# Properties predicted by machine learning for materials that may not exist (not first-principles results)

With ML-r²SCAN, we obtain for Ca₆Zn₈Fe₂NiSn₄ (space group Pccm, orthorhombic) a best-axis ρλ of 28.3 ×10⁻¹⁶ Ω m².